| Formula | Symmetry | System | Theory | Change in total cell magnetization due to one vacancy [μ_B] |
|---|---|---|---|---|
| BaAgSn3 | I4mm | neutral Ag vacancy | ML-r2SCAN | 0.00 |
| Cu2GeTe2O | No. 9 | neutral O-site vacancy (VO) | ML-r²SCAN+rVV10 | 0.00 |
| ScTi4N4 | No. 12 | neutral N-site vacancy (VN) | ML-r2SCAN | 0.00 |
| Li3AlHfO5 | No. 8 | neutral O-site vacancy (VO) | ML-r2SCAN | 0.00 |